Estimated by a model fitted to DFT

| Compound | Method | Remark | W_sep [J/m2] |
|---|---|---|---|
| P42/mnm MoO2(100) on R-3 La4Ti3O12(0001) | estimated r2SCAN+rVV10 | this method failed a lab check: work of separation | 0.97 |
| tetragonal TaRu(101) on orthorhombic Mo2C(111) | estimated r2SCAN+rVV10 | - | 4.53 |
| tetragonal SnO2(110) on tetragonal BaZrN2(001) | estimated r2SCAN+rVV10 | - | 1.32 |
| P-3m1 Ta2C(0001) on Pm-3m PrHg(111) | estimated r2SCAN+rVV10 | - | 2.77 |
| tetragonal Sn(100) on CsCl-type VTc(110) | estimated r2SCAN+rVV10 | - | 3.1 |
| cubic ZrIr3(100) on orthorhombic Ir3Si4(100) | estimated r2SCAN+rVV10 | - | 5.56 |
| P4/mmm BaNb4O6(001) on P63/mmc Be(0001) | estimated r2SCAN+rVV10 | - | 1.28 |
| R-3m Sb(0001) on I4/mcm Ta2Ni(110) | estimated r2SCAN+rVV10 | - | 2.96 |
| B1 NaI(100) on cubic Li2AgSb(100) | estimated r2SCAN+rVV10 | - | 0.6 |
| tetragonal Pt3Ge(101) on cubic Laves phase YPt2(111) | estimated r2SCAN+rVV10 | - | 4.17 |
| P63/mmc Na3Sb(0001) on P63/mmc BN(0001) | estimated r2SCAN+rVV10 | - | 0.28 |
| orthorhombic LaRh(010) on bct In(101) | estimated r2SCAN+rVV10 | - | 1.71 |
| cubic Sc3InN(110) on rhombohedral LaAlO3(10-14) | estimated r2SCAN+rVV10 | this method failed a lab check: work of separation | 1.64 |
| R32 Ni3S2(01-12) on Im-3m Mo(100) | estimated r2SCAN+rVV10 | - | 4.41 |
| orthorhombic TiSi(001) on rhombohedral As(0001) | estimated r2SCAN+rVV10 | - | 1.44 |
| cubic RuAl(100) on tetragonal Zr3Ge(100) | estimated r2SCAN+rVV10 | - | 5.66 |